At the ML-HSE06 on a learned potential's paths level, migration of the oxygen vacancy in Ca2CO4 in I41/acd, no. 142 (ion charge: -2, path: the easiest) shows a diffusion barrier of 0.4 eV.

According to ML-r²SCAN+rVV10 with HSE06 band edges, antisite silicon on the lanthanum sublattice (SiLa) in CuLa3SiSe7 in P63, no. 173 (under the most favorable growth conditions for the defect) (remark: further charges may be stable) has a midgap formation energy of 1.5 eV.